Neural-network predictions (not calculations)

We ran ML-r2SCAN meta-GGA on NaIr2O6 (sodium iridium oxide) [P-31m] and found that its spectral reflectance R(λ) at 650 nm is 25.7 %. We ran ML-r2SCANh, of the electrons alone, at long wavelengths on NaLuZnS3 (sodium lutetium zinc sulfide) [Cmcm] and found that its double refraction is 0.215.